Compound, Space group, Theory, Result
PaCa2Na3Te6, "P2_1, no. 4", ML-r2SCAN and r2SCAN+rVV10, electronic dielectric constant 6.26
In3Mn9O16, P-4m2, "ML-HSE06, on the structure from r2SCAN", electronic dielectric constant 4.84
K2CaSe2O6, "P2_1/c, no. 14", ML-HSE06, electronic dielectric constant 2.67
Cu2CoNb2O8, "P-1, no. 2", ML-r2SCAN+U and HSE06, electronic dielectric constant 4.91
InYSe3, "P2_1/m, no. 11", ML-r2SCAN and r2SCAN+rVV10, electronic dielectric constant 6.23
K2ReF7, C2/c, ML-r2SCAN, electronic contribution to the dielectric constant from r2SCAN 2.21
Ba2Li2Se3, "R-3m, no. 166", ML-r2SCAN, electronic dielectric constant 4.66
Hg2Al5MnSb3Te6, "Imm2, no. 44", ML-r2SCAN, electronic contribution to the dielectric constant from r2SCAN 9.7